Surrogate-model predictions

cubic Y2O3 [Ia-3], Sr occupying one Y site as a nearest neighbour of In at a site normally held by Y | surrogate HSE06 | pair binding energy at total charge -3 -0.43 eV
La2O3, interstitial Br atoms with charge +1, hexagonal | surrogate HSE06 | diffusion barrier 1.06 eV
diamond (C), first-neighbour pair formed by a single In atom replacing C and the V_C defect | ML-estimated HSE06 | neutral complex dissociation energy 9.72 eV
rock-salt TiN, vacancy-assisted Al on N sites (with V_N) | ML-predicted r2SCAN | migration enthalpy 3.82 eV
YOF [R-3m], Pd_i with charge +2, rhombohedral | ML-estimated r2SCAN | activation energy for migration 1.92 eV
β-Si3N4, Fe on Si's site next to Si on N's site | surrogate HSE06 (remark: shallow levels aren't counted) | transition level above valence band (+1/0) 2.01 eV
In0.5Ga0.5As, with In and Ga in alternate (001) planes (the real alloy is mostly random), F(i) in the +1 charge state | surrogate r2SCAN | long-range migration barrier 1.01 eV
baddeleyite (ZrO2), nearest-neighbor pair of an Y atom occupying a Zr site and As replacing a Zr atom | ML-HSE06 (remark: shallow levels aren't counted) | thermodynamic 0/-2 level above the valence band 3.38 eV
MgO [Fm-3m], migration of interstitial germanium, rock-salt, charge +4 | estimated r2SCAN | migration barrier 2.37 eV
BAs, substitutional Li on the B sublattice diffusing with a B vacancy carrying total charge +1, zinc-blende | ML-predicted r2SCAN | kinetic barrier to long-range diffusion 2.95 eV
tungstenite (WS2) [P63/mmc], B on W's site next to O on S's site | surrogate HSE06 | binding energy for E_F pinned at the valence band's top 0.16 eV
Ta [Im-3m], vacancy-assisted Bi on Ta sites (with V_Ta), bcc | surrogate r2SCAN | rate-limiting migration barrier 1.11 eV
LiTaO3, diffusing Br interstitials carrying total charge +3, rhombohedral | ML-estimated r2SCAN | migration energy 1.82 eV
SiGe, ordered as zinc blende (the real alloy is random), Cu_i-Fe_i complex | ML-predicted HSE06 (remark: shallow levels aren't counted) | thermodynamic charge transition level (+2/+1) from the valence band 0.17 eV
wurtzite AlN, Ge_Al substitutional defect adjacent to the W-on-Al substitution | ML-estimated HSE06 | pair binding energy for a Fermi level at mid-gap -0.45 eV
bixbyite In2O3, nearest-neighbor pair of a Sn_In substitution and Hf substituting for In | ML-estimated HSE06 | complex binding energy for total charge +2 -0.34 eV
HfZrO4 [Pc], nearest-neighbor pair of a Sr_Hf substitution and Ge at a Hf site, an ordered alloy | ML-estimated HSE06 (remark: shallow levels aren't counted) | ε(+1/0) referenced to the valence band edge 0.65 eV
α-quartz SiO2, N interstitial and Ga occupying one Si site side by side | ML-HSE06 (remark: shallow levels aren't counted) | ε(+1/0) − E_V 1.86 eV
4H-SiC, B_C substitution paired with Be substituting for C | ML-predicted HSE06 | charge-conserving binding energy for B_C(0) + Be_C(+1) → B_C–Be_C(+1) 1.27 eV
orthorhombic Si2N2O, first-neighbour pair formed by substitutional N on the O site and the Sc_Si substitutional defect | surrogate HSE06 (remark: shallow levels aren't counted) | ε(+1/0) above the valence band maximum 0.88 eV
zinc-blende ZnS, nearest-neighbor pair of hafnium on the zinc site and copper on the zinc site | ML-estimated HSE06 | binding energy of the +1 complex 0.95 eV
bulk 2H-WSe2, complex of As on the W sublattice and the K_i defect at nearest-neighbour separation | ML-HSE06 | reaction energy gain for As_W(-1) + K_i(+1) → As_W–K_i(0) 0.56 eV
rhombohedral LaAlO3 [R-3c], vacant La site immediately neighbouring the Fe_i defect | ML-predicted HSE06 (remark: shallow levels aren't counted) | transition level above valence band (0/-1) 2.25 eV
HfSiO4 [I41/amd], Co(i) in the +2 charge state, zircon-type | ML-r2SCAN | migration barrier 0.57 eV
β-Ga2O3, B on Ga's site next to interstitial Li | ML-predicted HSE06 | neutral complex dissociation energy 0.5 eV
Ge, interstitial vanadium diffusion, 3+ charge state | surrogate DFT-r2SCAN | migration barrier 0.95 eV
bulk hexagonal BN, one B atom in place of a host N atom as a nearest neighbour of P on the N sublattice | ML-estimated HSE06 | binding energy of the complex formed via B_N(-1) + P_N(0) → B_N–P_N(-1) 0.55 eV
zinc-blende GaP [F-43m], interstitial Co next to interstitial H | ML-HSE06 | binding energy (positive if they attract) (between neutral defects) 2.03 eV
α-Al2O3, nearest-neighbour configuration of O at an interstitial site and Zn on the Al sublattice | ML-estimated HSE06 | charge-conserving binding energy for Zn_Al(-1) + O_i(0) → Zn_Al–O_i(-1) 0.25 eV
monoclinic HfO2, complex of a Cr atom at an interstitial site and interstitial Ni | ML-predicted HSE06 | binding energy evaluated at mid-gap 0.16 eV
wurtzite GaN, -2 state of Re on the Ga site paired with a Ga vacancy | ML-HSE06 | rate-limiting migration barrier 2.69 eV
bixbyite Sc2O3, Ni_i defect in the first coordination shell of a single O vacancy | ML-estimated HSE06 | energy released by the reaction v_O(+1) + Ni_i(0) → v_O–Ni_i(+1) 0.81 eV